TaSnBiO6 (space group P312)
functional: ML-DFT-r2SCAN
lattice contribution to the thermal conductivity at 300 K (directional average, single isotope per element, r2SCAN + BTE): 2.8 W/mK